Ge20H10O4 (space group P-1, #2) was studied in ML-r²SCAN+SOC, where its conduction spin splitting coefficient α equals 0.000 eV Å.
Within ML-r²SCAN+SOC, Cs2Na10CeI8Cl10 (space group C2/m) is found to have a conduction spin splitting coefficient α of 0.000 eV Å.